Surrogate-model predictions

1. crystalline InGaZnO4, with Ga and Zn ordered in rows, Hf on Ga's site next to a vacancy of O: surrogate HSE06 binding energy, neutral complex from neutral partners -0.3 eV
2. wurtzite GaN, interstitial Te, q = 0: estimated r2SCAN activation energy for migration 1.23 eV
3. θ-Al2O3 in C2/m, P on Al's site next to P on O's site: ML-HSE06 pair binding energy (P_Al(+2) + P_O(+3) → P_Al–P_O(+5)) -1.45 eV
4. β-Si3N4, vacant Si site with the S-on-N substitution as its nearest neighbour: ML-estimated HSE06 binding energy for S_N(+1) + v_Si(-3) → S_N–v_Si(-2) 4.42 eV
5. SiGe, ordered as zinc blende (the real alloy is random), complex of Au substituting for Ge and H on the Si sublattice at nearest-neighbour separation: surrogate HSE06 binding energy of the pair in charge state 0 1.41 eV
6. cubic Sc2O3 in Ia-3, single O vacancy adjacent to C substituting for O: estimated HSE06 binding energy (positive if they attract) (C_O(+6) + v_O(+2) → C_O–v_O(+8)) -2.66 eV
7. Hf0.5Zr0.5O2 in hafnia's polar orthorhombic form, with Hf and Zr in alternate (001) planes, substitutional La on the Zr site next to Ba on the Zr sublattice: surrogate HSE06 (remark: shallow levels aren't counted) +1/0 thermodynamic level (from VBM) 0.68 eV
8. cuprite Cu2O, 1NN complex of Cl occupying one O site with an extra K atom between lattice sites: ML-estimated HSE06 neutral binding energy 1.54 eV
9. β-Ga2O3 in C2/m, vacancy of Ga next to interstitial N: ML-HSE06 binding energy (positive if they attract) (v_Ga(-1) + N_i(+2) → v_Ga–N_i(+1)) 3.74 eV
10. monoclinic ZrO2, vacancy left by a missing O atom paired with one Lu atom in place of a host Zr atom at nearest-neighbour distance: ML-predicted HSE06 binding energy when E_F lies at the conduction band's bottom -0.26 eV
11. zinc-blende AlAs, Cl on As's site next to a vacancy of As: surrogate HSE06 (remark: shallow levels aren't counted) transition level above valence band (+1/0) 1.61 eV
12. 4H-SiC, S_Si substitutional defect adjacent to Mg at a site normally held by C: ML-predicted HSE06 (remark: shallow levels aren't counted) energy of the +2/+1 transition above the valence band top 0.59 eV
13. silicon, interstitial Zr in charge state +1: ML-HSE06 migration enthalpy 2.36 eV
14. Y2O3 in Ia-3, As_Y–V_Y complex, q = -1, bixbyite: ML-estimated HSE06 migration barrier 2.84 eV
15. wurtzite AlN, Na at an interstitial site as a nearest neighbour of the Co interstitial: ML-HSE06 binding energy with pair and constituents neutral 1.43 eV
16. 2H-WSe2 in P63/mmc, H at an interstitial site and one Sc atom in place of a host W atom side by side: surrogate HSE06 binding energy (positive if they attract) (between neutral defects) 1.82 eV